B3FeO6 [R-3] by ML-DD-RSH-CAM with spin-orbit coupling → predicted band gap 5.76 eV
NiPt5V4 [P4/mmm, tetragonal] by ML-DFT-r2SCAN → energy of formation -0.55 eV per atom
BaMgF4 [Cmc21], S on F's site by ML-DFT-HSE06 (remark: further charges may be stable) → transition level above valence band (0/-1) 4.52 eV
B4F2O10Ra5 [C2/c, monoclinic] by ML-DFT-HSE06 → electronic permittivity 2.83
Li2MoNa2O5 [I4/mmm, tetragonal], substitutional chlorine on the oxygen site by ML-r2SCAN with HSE06 band edges (remark: further charges may be stable) → transition level above valence band (+1/0) 2.84 eV
BiGa7In24N32 [P1, triclinic] by ML-DFT-r2SCAN → electronic permittivity by r2SCAN 8.2
Cu(F) alloy at 450 K by ML-DFT-r2SCAN → free energy of segregation to grain boundaries -0.99 eV
Al2Si2O7 [P-1] by ML-r2SCAN+rVV10 → predicted band gap 6.02 eV
HgLaPd3Rh3 [Pn-3m, cubic] by ML-DFT-r2SCAN → predicted band gap 0.00 eV
monolayer BiOI on WSi2(110) by ML-r2SCAN+rVV10 → unrelaxed work of separation 0.60 J/m²
Si0.09375Ge0.90625/Si0.125Ge0.875 heterostructure, pseudomorphic on Si0.71875Ge0.28125(001) by ML-HSE06 + SOC (remark: this method failed a lab check) → hole barrier from the first layer into the second 0.03 eV
Ca3Pr4C2Br10 [P-1] by ML-DFT-HSE06 (remark: 4f levels left out) → predicted band gap 1.88 eV
65.8SiO2·18.8Al2O3·10.1Y2O3·5.4Sc2O3 glass by an ML model of a learned potential → density 2.95 g/cm³
Cu2PtSe4 [Imma, orthorhombic] by ML-DFT-r2SCAN → shear modulus 24.6 GPa
La2Pt4Sb3Zn [P-4m2, tetragonal] by ML-DFT-r2SCAN → energy of formation -0.99 eV per atom
Ba2Bi2SeSr2 [I4/mmm, tetragonal] by ML-r2SCAN+rVV10 → hole mass 0.52 m_e
C67H33 glass (density 1.914 g/cm³) by ML-r2SCAN+rVV10 (remark: a learned potential made the glass) → Young's modulus 149 GPa
holmium tantalate (HoTaO4) [R-3m, rhombohedral] by ML-DFT-r2SCAN (remark: without LO-TO splitting) → top optical phonon 805 cm⁻¹
Ca6OsO [P-31m] by ML-r2SCAN+rVV10 → predicted band gap 0.00 eV
Br6K3Sc [P21/c, monoclinic] by ML-r2SCAN+rVV10 → hole mass 9.4 m_e
Al2GaO6Sc [Cm, monoclinic] by ML-G0W0 with spin-orbit coupling → predicted band gap 6.64 eV
Ba2F2K2OSe [P4mm, tetragonal] by ML-DFT-r2SCAN → electronic permittivity 3.16
amorphous Si69As13Ge18 by ML-r2SCAN+rVV10 (remark: a learned potential made the glass) → density 4.05 g/cm³
Te solute in hcp Co at 900 K by ML-DFT-r2SCAN → free energy of segregation to grain boundaries -0.75 eV
Br3HgRb [Pnma, orthorhombic] by ML-DFT-r2SCAN → shear modulus 6.1 GPa
N5V4 [I4/m, tetragonal], neutral nitrogen-site vacancy, N-rich conditions by ML-DFT-r2SCAN → defect formation energy 0.97 eV
body-centered cubic Mo (110) grown on trigonal Te (10-10) by ML-r2SCAN+rVV10 (remark: this method failed a lab check) → work of separation 2.74 J/m²
CuGd2O14S2Te2(010) surface [P-1, triclinic], from the bulk band edges by ML-DFT-HSE06 → ionization potential 8.14 eV
LiPZr [P-62m, hexagonal] by ML-DFT-r2SCAN → energy of formation -1.06 eV per atom
Mg4Nb2O9 [P-3c1], interstitial Li by an ML model of the study of a defect (r2SCAN, against HSE06's band edges, with one trapped carrier's self-interaction removed) (remark: further charges may be stable) → defect's formation energy in mid-gap, under the growth that favours it -0.47 eV
BiLaS21Se10Sn28 [P-1, triclinic], neutral sulfur-site vacancy, S-rich conditions by ML-r2SCAN+rVV10 → defect formation energy 2.07 eV
GaO5ScSi [Pnnm, orthorhombic], substitutional zirconium on the silicon site by ML-DFT-HSE06 (remark: further charges may be stable) → transition level above valence band (0/-1) 5.65 eV